Learned estimates of DFT results for real and hypothetical materials (not simulated directly)

According to ML-r²SCAN, In and Ba on each other's sites in BaIn [R-3m] (charge: 0) has a ΔE for site exchange of a nearby atom pair of 2.25 eV.
At the ML-r²SCAN level, the Al_Mg–Mg_Al double antisite in Al2 Mg1 O4 [Fd-3m] (charge: 0) shows a ΔE for site exchange of a nearby atom pair of 0.87 eV.
According to ML-r2SCAN+rVV10, the Pd_As–As_Pd double antisite in As2 Pd1 Y1 [P4/nmm] (charge: 0) has a ΔE for site exchange of a nearby atom pair of 1.68 eV.
At the ML-r2SCAN+rVV10 level, the S_Se–Se_S double antisite in S1 Se1 W1 [P-3m1] (charge: 0) shows a ΔE for site exchange of a nearby atom pair of -0.11 eV.
At the ML-r²SCAN level, Sc and Y on each other's sites in YSc4Ni5 [P4/mmm] (charge: 0) shows a ΔE for site exchange of a nearby atom pair of 0.03 eV.
According to ML-r²SCAN, W and Cr on each other's sites in V5W5Cr2 [C2/m] (charge: 0) has a ΔE for site exchange of a nearby atom pair of -0.11 eV.
At the ML-r2SCAN+U level, B and Lu on each other's sites in LuCo(BO3)2 [R-3] (charge: 0) shows a ΔE for site exchange of a nearby atom pair of 5.47 eV.
At the ML-r²SCAN level, the Al_Nb–Nb_Al double antisite in Al22 Nb5 [Fdd2] (charge: 0) shows a ΔE for site exchange of a nearby atom pair of 1.83 eV.